ML estimates for possibly hypothetical materials (not calculations):

## RbAg3SeS [C2/m], Ag and Se on each other's sites, charge: 0
ML-r²SCAN+rVV10 results
antisite pair formation energy (nearby sites): 1.99 eV

## MoVO5 [C2/c], Mo–V antisite pair, charge: 0
ML-DFT-r2SCAN results
antisite pair formation energy (nearby sites): -0.01 eV

## Pr2TiO5 [Pnma], Ti and Pr on each other's sites, charge: 0
ML-DFT-r2SCAN results
antisite pair formation energy (nearby sites): 3.60 eV

## Pt4Zn3Ga [Pmmm], Zn and Pt on each other's sites, charge: 0
ML-DFT-r2SCAN results
antisite pair formation energy (nearby sites): 1.08 eV

## Na2W2O7 [P-1], Na and W on each other's sites, charge: 0
ML-DFT-r2SCAN results
antisite pair formation energy (nearby sites): 3.80 eV

## Rh2IrS6 [C2/m], Rh–Ir antisite pair, charge: 0
ML-DFT-r2SCAN results
antisite pair formation energy (nearby sites): 0.10 eV

## Cu2MnInS4 [I-42m], Cu and In on each other's sites, charge: 0
ML-DFT-r2SCAN results
antisite pair formation energy (nearby sites): 0.53 eV

## BaLaTaO5 [P-1], Ba and Ta on each other's sites, charge: 0
ML-DFT-r2SCAN results
antisite pair formation energy (nearby sites): 4.16 eV

## TiRhP [P-62m], Rh–Ti antisite pair, charge: 0
ML-DFT-r2SCAN results
antisite pair formation energy (nearby sites): 2.00 eV

## TaCu [P4/nmm], Cu–Ta antisite pair, charge: 0
ML-DFT-r2SCAN results
antisite pair formation energy (nearby sites): 1.67 eV

## Ga7InAs8 [F-43m], In–Ga antisite pair, charge: 0
ML-DFT-r2SCAN results
antisite pair formation energy (nearby sites): -0.10 eV

## BiSbTe3 [R3m], Bi and Sb on each other's sites, charge: 0
ML-r²SCAN+rVV10 results
antisite pair formation energy (nearby sites): -0.08 eV